Estimated by a model fitted to DFT

Task: estimate the surrogate DFT (r2SCAN) result for diffusion of Si-site Ag via Si vacancies in NiSi (No. 62) (orthorhombic).
Answer: migration barrier 1.94 eV

Task: estimate the estimated DFT (r2SCAN) result for diffusion of N-site vanadium via N vacancies in TiN.
Answer: migration barrier 3.81 eV

Task: estimate the ML-DFT (r2SCAN) result for Ca interstitial migration in WS2 (No. 194) (bulk 2H, 2+ charge state).
Answer: migration barrier 1.4 eV

Task: estimate the ML-estimated hybrid DFT (HSE06) result for Mg migration by the interstitial mechanism in SiC (F-43m) (3C, charge +2).
Answer: migration barrier 2.39 eV

Task: estimate the ML-DFT (r2SCAN) result for Au interstitial migration in CdTe (1- charge state).
Answer: migration barrier 0.76 eV

Q: What does surrogate DFT (r2SCAN) give for diffusion of Zn-site B via Zn vacancies in ZnO (1- charge state)?
A: The migration barrier is 2.02 eV.

Q: What does ML-DFT (r2SCAN) give for vanadium interstitial migration in Sc2O3 (No. 206) (bixbyite, 5+ charge state)?
A: The migration barrier is 1.83 eV.

Task: estimate the ML-predicted DFT (r2SCAN) result for Sn interstitial migration in TiO2 (No. 141) (anatase, neutral charge state).
Answer: migration barrier 1.06 eV